Machine-learning estimates for possibly hypothetical materials (not calculations).

ML-HSE06 with spin-orbit coupling where it matters, averaged at 300 K, over all directions run on Al3Si3Ge3Se4S9 (space group C2/m) finished: HSE06 mean hole effective mass mh* = 1.60 m_e
ML-r2SCAN run on Rh7PtZn6Fe (space group P3m1) finished: estimated Eg = 0.00 eV
ML-r2SCAN+rVV10 run on ZnTe (space group P42/mnm), (110) surface finished: γ_surf = 0.31 J m⁻²
ML-HSE06 run on Mn2CrSbS6 (space group P21/c), (010) surface, from the bulk band edges finished: ionization potential (IP) = 5.82 eV
ML-r2SCAN run on body-centered cubic Zn, Nb at infinite dilution finished: E_sol relative to the pure solute element = 0.32 eV
ML-r2SCAN run on amorphous B49Mg27Al24 oxide (remark: a learned potential made the glass) finished: ε(0) = 6.30
ML-r2SCAN run on Fe4NiAl (space group P4/mmm), (101)-oriented surface finished: γ_surf = 2.32 J m⁻²
ML-r2SCAN+U run on ZnFeSe3 (space group Pnma) finished: compression modulus = 47.7 GPa
ML-r2SCAN run on crystalline Nb3Ti on amorphous HfO2 (remark: a learned potential made the glass) finished: work per unit area to separate the interface without relaxation = 3.32 J m⁻²
ML-r2SCAN+rVV10 run on LuNbO4(010) (C2/c)/ScNbO4(110) (P2/c) stack, lattice match 2 (remark: this method failed a lab check) finished: work per unit area to separate the interface into two free surfaces = 1.50 J m⁻²
ML-r2SCAN run on Au3Pd on amorphous HfO2 (remark: a learned potential made the glass; this method failed a lab check) finished: effective work function = 4.98 eV
ML-HSE06 run on Ag2CuVO4 (space group Cc), O vacancy (remark: further charges may be stable) finished: ε(+1/0) − Ev = 0.87 eV
ML-r2SCAN+rVV10 with HSE06 band edges run on I4/mmm Ba2SnO4(001) on Pnma GeS(100) finished: hole barrier from Ba2SnO4 into GeS = -2.00 eV
ML-r2SCAN+rVV10 run on Fm-3m Pb(111) on Pm-3m HoMg(100) (remark: this method failed a lab check) finished: work per unit area to separate the interface into two free surfaces = 2.07 J m⁻²
ML-r2SCAN+rVV10 run on Sb(0001)/KBr(001) interface (remark: this method failed a lab check) finished: reversible work per unit area to separate the interface into two free surfaces = 0.20 J m⁻²
an ML model of a learned potential run on a-GeS (atomic ratio Ge:S = 18:82) finished: density ρ = 2.22 g/cc
ML-r2SCAN+rVV10 run on a-Ti–Sn–Al–O (18.9 at.% Ti, 9.6 at.% Sn, 5.8 at.% Al and 65.7 at.% O) (remark: a learned potential made the glass) finished: density ρ = 4.67 g/cc
ML-r2SCAN and r2SCAN+rVV10 run on C16H28CuN2O10S4 (space group P-1) finished: ε(0) = 4.52
ML-r2SCAN with HSE06's shift run on a-B–Y–O–N (27.9 at.% B, 16.4 at.% Y, 34 at.% O and 21.7 at.% N) (remark: a learned potential made the glass; this method failed a lab check) finished: estimated Tauc optical gap = 4.45 eV
ML-r2SCAN+rVV10 run on monolayer α-In2Se3 (tetrahedral In down) on Mo(111) finished: energy per unit area to separate the interface into unrelaxed slabs = 4.82 J m⁻²
ML-r2SCAN run on Eu3Gd2Si3Ru7C (space group Cmmm) finished: formation energy per atom = -0.55 eV atom⁻¹
ML-r2SCAN+rVV10 run on Tl(0001) on Sr2TiO4(001) (K2NiF4 structure) (remark: this method failed a lab check) finished: reversible work per unit area to separate the interface into two free surfaces = 0.56 J m⁻²
ML-r2SCAN run on Fe2PtC (space group Cmcm), (110)-oriented surface finished: γ_surf = 1.71 J m⁻²
ML-r2SCAN+rVV10 with HSE06 band edges run on ScSbTe3 (space group Pnma), Zr substitutional on Sc (remark: further charges may be stable) finished: ε(0/−1) − Ev = 1.18 eV